Neither calculated nor measured, every value below is a machine-learned model's estimate of what the named method would find. Some random noise has been added.

Q: What is the estimated hybrid DFT (HSE06) pairing energy (neutral defects, isolated defects minus complex) for the (Mo_i + Ta_i) complex in α-Ge? A: 1.2 eV.
Property: pair binding energy; system: the Ca_W substitutional defect and C on the W sublattice side by side in 1L-WSe2 (remark: all defects neutral); estimated hybrid DFT (HSE06) value: 1.4 eV.
The estimated DFT (r2SCAN) result for the best-site segregation energy of Bi occupying one Si site at the Si(111) face beneath a layer of Pd2Ge (remark: an idealized interface) is -1.16 eV.
The entry for the Ni(111)/X2 oxyorthosilicate-type Y2SiO5(-111) interface after the addition of 7.9 Zr atoms per square nanometre (remark: not checked against measurements) records the estimated DFT (r2SCAN) separation energy per unit area (after relaxation, impurity kept on the side that minimizes the energy) as 1.77 J m⁻².
Estimated hybrid DFT (HSE06) binding energy for neutral defects (positive if bound) for Ti on Ge's site next to interstitial W in diamond-cubic Ge (Fd-3m): about 1.8 eV.
For O on Si's site next to Se on Si's site in diamond cubic Si (Fd-3m), the estimated hybrid DFT (HSE06) E_bind (neutral defects, positive = bound) is 2.3 eV.
The estimated DFT (r2SCAN) number for the work of separation after relaxation of Cu(111) on C40-type TaSi2(0001) with 1/2 ML of C between them (remark: not checked against measurements) is 2.18 J m⁻².
The estimated hybrid DFT (HSE06) result for the binding energy (positive if they attract) (between neutral defects) of a Co–C defect pair (Co_{Zr}–C_{i}) in monoclinic zirconia is about 3.3 eV.
The predicted pairing energy (isolated neutral defects minus neutral pair, positive if bound) for a single Si atom replacing Se paired with one Cr atom in place of a host Mo atom at nearest-neighbour distance in 1L-MoSe2, using estimated hybrid DFT (HSE06), is about 1.3 eV.
